All values below are estimates from a machine-learned model of what the named method would give, not calculations or measurements. Some random noise has been added.

In the ML-predicted r²SCAN+rVV10 description of the Ni(111)/tetragonal zirconia-type ZrO2(001) junction incorporating Cr at 0.47 monolayer coverage (remark: this method failed a lab check: a work of adhesion's change between two substrates), the film-substrate work of separation (including relaxation, with the impurity remaining on the surface where it is more stable) is 2.34 J/m^2.
For an extra Li atom on the monolayer adjacent to Mg occupying one W site in monolayer WS2, the pair stabilization energy (energy saved by combining two neutral defects into a neutral complex) at the ML-predicted HSE06 level of theory is 2.2 eV.
Method: ML-predicted r2SCAN; property: relaxed work of separation (cost per unit area of detaching the film, with the impurity on the more favourable face); structure: the NiAl(110)/Ta2C(01-12) interface after the addition of P at 4.4 atoms per nm² (remark: not checked against measurements); value: 1.8 J/m^2.
System: the Au–Re complex (Au_W–Re_W) in 2H-WS₂ (P6₃/mmc); functional: ML-predicted HSE06; pairing energy (> 0 is attractive) for neutral pair from neutral constituents: 0.6 eV.
